Predictions of a model fitted to DFT for possibly hypothetical materials (not simulated directly)

Calculations on Pr<sub>2</sub>O<sub>2</sub>Te(103) grown on RbPrSe<sub>2</sub>(0001), fit 2 with ML-r2SCAN+rVV10 (remark: this method failed a lab check) yield a work of separation of 0.2 J/m².
Calculations on Nb<sub>3</sub>Se (Pm-3n) with ML-DFT-LDA yield a formation energy of -0.4 eV/atom.
Calculations on ordered Cs<sub>0.6</sub>Li<sub>0.4</sub>Cl (Imm2) with ML-r2SCAN+rVV10 yield an electron effective mass of 0.5 m_e.
Calculations on Ti<sub>8</sub>N<sub>7</sub> (P-1) with ML-r²SCAN yield a bulk modulus of 255 GPa.
Calculations on La<sub>4</sub>Ti<sub>3</sub>Bi<sub>2</sub>TeO<sub>14</sub>(011) surface (Pm) with ML-r²SCAN yield an ionization potential of 4.9 eV.
With ML-r²SCAN, we obtain for Ag<sub>2</sub>CuF<sub>4</sub> (P2<sub>1</sub>/c) a hole mass of 7 m_e.
Calculations on Rb<sub>3</sub>GdTlIrO<sub>8</sub> (P-1) with ML-r²SCAN yield a predicted band gap of 0.3 eV.
With ML-r²SCAN, we obtain for a dilute Cu solute in Nb (Im-3m) a heat of solution from its element of 0.5 eV.